Surrogate-model predictions for real and hypothetical materials.

compound	space group	system	theory	remark	result
Ca₃Rb₃As₂P	Cc	substitutional Pd impurity at the Ca site	ML-r2SCAN with HSE06 band edges	further charges may be stable	transition level above valence band (0/-1) 1.0 eV
OCu₄	Pnnm	(101)-oriented surface	ML-r²SCAN	-	adsorption energy of H by r2SCAN -0.4 eV